CsO8Pd2Rh2 [P2_1/m, No. 11]; ML-r2SCAN meta-GGA; bulk elastic modulus 53 GPa
AgF8Sr2V2 [C2/m, No. 12]; ML-r2SCAN meta-GGA; bulk elastic modulus 65 GPa
GaInS [P4/nmm, No. 129]; ML-r²SCAN+rVV10; bulk elastic modulus 39.4 GPa
Ba6S3Sb2Si [C2/m, No. 12]; ML-r²SCAN+rVV10; bulk elastic modulus 35.9 GPa
KNa12ScHg3Se11 [P63]; ML-r²SCAN+rVV10; bulk elastic modulus 26.4 GPa
Ga2PtRb [P-3m1, No. 164]; ML-r²SCAN+rVV10; bulk elastic modulus 35.8 GPa
COYb3 [Pm-3m, No. 221]; ML-r²SCAN+rVV10; bulk elastic modulus 91 GPa
UHf15O32 [P1]; ML-r2SCAN meta-GGA; bulk elastic modulus 216 GPa
AgRa2ScTe4 [R-3m, No. 166]; ML-r²SCAN+rVV10; bulk elastic modulus 41.0 GPa
AuGaSr2 [P2_1/m, No. 11]; ML-r2SCAN meta-GGA; bulk elastic modulus 34.9 GPa
GaITe [Pnnm, No. 58]; ML-r2SCAN meta-GGA; bulk elastic modulus 13.5 GPa
F10Li3ThY [Cmce, No. 64]; ML-r2SCAN meta-GGA; bulk elastic modulus 81 GPa
Al6Ba9La2S36Zn15 [C2/m, No. 12]; ML-r²SCAN+rVV10; bulk elastic modulus 53 GPa
C7H5N3O [P21/c]; ML-r2SCAN meta-GGA; bulk elastic modulus 12.8 GPa
ordered CuIn0.5Al0.5S2 [I-4, No. 82]; ML-r2SCAN meta-GGA; bulk elastic modulus 80 GPa
BaLu2ZnO5 [Pnma]; ML-r2SCAN meta-GGA; bulk elastic modulus 142 GPa
Ba5Sb4O15 [P-3m1]; ML-r²SCAN+rVV10; bulk elastic modulus 126 GPa
Hf3Ta2AlCo2O10 [I4/mmm]; ML-r²SCAN+U; bulk elastic modulus 211 GPa
Cs3S6Sr2U [C2/m, No. 12]; ML-r²SCAN+rVV10; bulk elastic modulus 35.7 GPa
KLaLiO5Ta [P4/nmm, No. 129]; ML-r2SCAN meta-GGA; bulk elastic modulus 87 GPa
Sr2Mg6NbGa6Sn2 [I4mm]; ML-r2SCAN meta-GGA; bulk elastic modulus 53 GPa
Dy3Pt7Si4 [C2/m, No. 12]; ML-r2SCAN meta-GGA; bulk elastic modulus 172 GPa
NbW4 [I4/m, No. 87]; ML-r2SCAN meta-GGA; bulk elastic modulus 291 GPa
La2O [Fd-3m, No. 227]; ML-r²SCAN+rVV10; bulk elastic modulus 55 GPa